Machine-learning estimates, not calculations

{"formula": "ScTaO4(010) (P2/c)/SrMoO4(101) (I41/a)", "xc": "surrogate r2SCAN+rVV10", "interfacial work of separation [J m⁻²]": 0.86}
{"formula": "InBi(001) (P4/nmm)/LiGa(100) (Fd-3m)", "xc": "surrogate r2SCAN+rVV10", "interfacial work of separation [J m⁻²]": 0.9}
{"formula": "V2C(111) (Pbcn)/V3B4(001) (Immm)", "xc": "surrogate r2SCAN+rVV10", "interfacial work of separation [J m⁻²]": 5.01}
{"formula": "NbRuSb(110) (F-43m)/GeO2(110) (P42/mnm)", "xc": "surrogate r2SCAN+rVV10", "interfacial work of separation [J m⁻²]": 1.88}
{"formula": "LuMg(110) (Pm-3m)/Ti3AlN(111) (Pm-3m)", "xc": "surrogate r2SCAN+rVV10", "interfacial work of separation [J m⁻²]": 3.01}
{"formula": "Cr3C(011) (Pnma)/FeAs2(010) (Pnnm)", "xc": "surrogate r2SCAN+rVV10", "remark": "this method failed a lab check: work of separation", "interfacial work of separation [J m⁻²]": 3.17}
{"formula": "Pm-3m Ti3AlC(100) on Pm-3m HoRh(111)", "xc": "surrogate r2SCAN+rVV10", "interfacial work of separation [J m⁻²]": 3.47}
{"formula": "Pm-3m YAg(100) on Fd-3m Ge(111)", "xc": "surrogate r2SCAN+rVV10", "remark": "this method failed a lab check: work of separation", "interfacial work of separation [J m⁻²]": 2.85}